These calculated values have been blurred a little, so none is exact

formula, symmetry, case, functional, remark, transition level above valence band (+2/0) [eV]
α-quartz SiO2, P3221, substitutional tin on the silicon site neighboring a missing oxygen atom, approximate HSE, Sn_Si–v_O(+2) may not be converged, 1.8